Estimates for ideal, clean interfaces

At the ML-predicted r²SCAN+rVV10 level, a P4/nmm calcium hydride bromide (001)/I41/amd tantalum borate (110) stack shows a work of separation of 0.25 J m⁻².
According to ML-predicted r²SCAN+rVV10, a Fm-3m iridium (111)/P63/mmc BaAgSb (10-10) stack (remark: this method failed a lab check: work of separation) has a work of separation of 1.75 J m⁻².
According to ML-predicted r²SCAN+rVV10, a Fm-3m gold (100)/I-42d copper indium telluride (001) stack (remark: this method failed a lab check: work of separation) has a work of separation of 1.43 J m⁻².
At the ML-predicted r²SCAN+rVV10 level, a P4/mmm FeNi (001)/P63/mmc Ti2GaC (0001) stack shows a work of separation of 4.16 J m⁻².
At the ML-predicted r²SCAN+rVV10 level, a Fm-3m hafnium oxide (110)/F-43m aluminum antimonide (110) stack shows a work of separation of 1.35 J m⁻².
At the ML-predicted r²SCAN+rVV10 level, an Im-3m lithium (100)/P63/mmc zirconium (10-10) stack shows a work of separation of 1.75 J m⁻².
According to ML-predicted r²SCAN+rVV10, a Pm-3m TaIr3 (110)/I4/mmm tungsten disilicide (001) stack has a work of separation of 5.18 J m⁻².
At the ML-predicted r²SCAN+rVV10 level, a Pm-3m YAg (100)/Pca21 zirconia (100) stack (remark: this method failed a lab check: work of separation) shows a work of separation of 2.99 J m⁻².
At the ML-predicted r²SCAN+rVV10 level, NiAl(110) on BaO-ended BaTiO3(001) (cubic perovskite structure) (remark: this method failed a lab check: a work of adhesion's change between two substrates) shows a work of separation of 0.75 J m⁻².
According to ML-predicted r²SCAN+rVV10, a R-3m PtCoO2 (0001)/I4/mmm Ba2ZrO4 (001) stack (remark: this method failed a lab check: work of separation) has a work of separation of 1.7 J m⁻².
According to ML-predicted r²SCAN+rVV10, a Cmcm hafnium digermanide (001)/R-3m antimony (0001) stack has a work of separation of 0.71 J m⁻².
At the ML-predicted r²SCAN+rVV10 level, a P63/mmc titanium aluminum carbide 312 (0001)/I-4 boron arsenate (100) stack (remark: this method failed a lab check: work of separation) shows a work of separation of 4.49 J m⁻².
According to ML-predicted r²SCAN+rVV10, a Cmcm Pd3S (001)/P4/nmm Ta2Se (001) stack has a work of separation of 1.2 J m⁻².
According to ML-predicted r²SCAN+rVV10, the vanadium carbide (001)/titanium aluminide (101) interface (remark: this method has passed no lab check, and failed one on pairs that react) has a work of separation of 3.21 J m⁻².
According to ML-predicted r²SCAN+rVV10, a P6/mmm zirconium diboride (11-20)/Cmcm LaRh (010) stack has a work of separation of 2.67 J m⁻².
According to ML-predicted r²SCAN+rVV10, a P-31c Ti3O (0001)/Pm-3m ErMg (111) stack has a work of separation of 3.29 J m⁻².